A machine-learned model estimated all of the following values to approximate the stated functional; they are not calculations or measurements. Some random noise has been added.

According to ML-r2SCAN, the interfacial segregation energy (energy at the preferred interface site, taking the semiconductor interior as zero) for Bi on the Ge sublattice at the interface of Ge(001) with an overlayer of La3Sn7 (remark: an idealized interface) equals -1.3 eV.
For the Se-on-Si substitution at the buried interface of Co-covered Si(001) (remark: an idealized interface), the ML-r2SCAN segregation energy per dopant atom is -1.8 eV.
At the ML-r2SCAN level, the interfacial segregation energy (energy at the preferred interface site, taking the semiconductor interior as zero) for a single Cr interstitial at the interface of ScGa3 (relaxed from COD 1523115) on Si(110) (remark: an idealized interface) is -2.0 eV.
Checked the ML-r2SCAN segregation energy (minimum dopant energy over interface sites minus its energy within the semiconductor) for an interface between VN and Si(110) containing an interstitial F atom (remark: an idealized interface) and got -1.0 eV.
Here the segregation energy (final minus initial energy as the dopant leaves the semiconductor interior for the best interface site) for an extra Sc atom between lattice sites at an interface site in the Pd/Ge(001) stack (remark: an idealized interface) is given by ML-r2SCAN as -2.28 eV.
Here the dopant segregation energy for a single S interstitial at the interface of amorphous Al0.6Nd0.4O1.5 on Si(001) (remark: an idealized interface; a learned potential made the glass) is given by ML-r2SCAN as -2.4 eV.
The short answer is that the ML-r2SCAN segregation energy (energy change on moving the dopant from inside the semiconductor to its most stable interface site) for the amorphous Ho0.7Si0.3O1.41N0.16/Ge(001) heterointerface hosting one O atom in an interstitial position (remark: an idealized interface; a learned potential made the glass) is -0.9 eV.
Based on ML-r2SCAN, the segregation energy (negative when the best interface site is more stable than a site inside the semiconductor) for Ga on the Si sublattice at the buried interface of Pd (fcc)-covered Si(110) (remark: an idealized interface) is estimated at -1.14 eV.
The segregation energy (minimum dopant energy over interface sites minus its energy within the semiconductor) for interstitial Ru at the junction of YGa6 and Ge(001) (remark: an idealized interface), according to ML-r2SCAN, is -2.0 eV.
For the dopant segregation energy (positive if the dopant prefers the semiconductor interior to every interface site) of an interstitial Ti atom at the Ge(001) face beneath a layer of Pt3Si (remark: an idealized interface), ML-r2SCAN yields -2.3 eV.
The ML-r2SCAN prediction for the segregation energy (minimum dopant energy over interface sites minus its energy within the semiconductor) of an interstitial F atom at the interface that Ge(111) forms with BaSi (remark: an idealized interface) is -3.34 eV.
